Estimated by a model fitted to DFT

crystal & method & remark & work per unit area to separate the interface into two free surfaces [J/m²] \\
\hline
MAX-phase Zr$_{2}$InN (0001) deposited on rhombohedral Bi$_{2}$GeTe$_{4}$ (0001) & surrogate r2SCAN+rVV10 & this method failed a lab check: work of separation & 2.3 \\
fcc Cu (111) deposited on antifluorite Na$_{2}$O (110) & surrogate r2SCAN+rVV10 & this method failed a lab check: work of separation & 1.1 \\
P4/mmm MnPt(001) on Fm-3m Yb(100) & surrogate r2SCAN+rVV10 & - & 2.7 \\
tetragonal Ta$_{2}$B (101) deposited on cubic LaSb (100) & surrogate r2SCAN+rVV10 & - & 2.2 \\